ML estimates (not simulated directly)

Calculations on the (Cu_Ca + Ca_Cu) defect complex in Cu2CaO3 (No. 15) (charge: 0) with ML-r2SCAN yield an energy required to interchange two atoms on nearby lattice sites of 1.9 eV.